Surrogate-model predictions for possibly hypothetical materials.

crystal & symmetry & method & remark & maximum zone-center phonon frequency (no LO-TO splitting) [cm⁻¹] \\
\hline
InSTi$_{3}$ & Pm-3m, cubic & ML-r²SCAN & without LO-TO splitting & 428 \\
Ca$_{5}$Se$_{6}$Sn & C2/m, monoclinic & ML-r2SCAN+rVV10 & without LO-TO splitting & 228 \\